Neural-network predictions

## KLaTe$_{2}$(0001) covered by Li(110)
ML-r2SCAN+rVV10 with HSE06 band edges results
remark: this method failed a lab check
φ$_{Bn}$: 1.11 eV

## K$_{0.5}$Na$_{0.5}$TaO$_{3}$/CaZr$_{0.75}$Ti$_{0.25}$O$_{3}$ heterojunction, pseudomorphic on KTaO$_{3}$(001)
an ML model of a dielectric-dependent hybrid + spin-orbit coupling results
remark: this method failed a lab check
E$_{v}$(first layer) - E$_{v}$(second layer): 0.18 eV